Machine-learning estimates for known or invented materials:

| crystal | symmetry | theory | Poisson ratio |
|---|---|---|---|
| Zr4GeN3 | P63/mmc | ML-DFT (r2SCAN) | 0.267 |
| tetragonal NiPt4 | No. 139 | ML-DFT (r2SCAN) | 0.353 |
| Cu2Sn3Te2O13 | C2/m | ML-DFT (r2SCAN) | 0.307 |
| rhombohedral Al3Co4Sc | No. 166 | ML-DFT (r2SCAN) | 0.200 |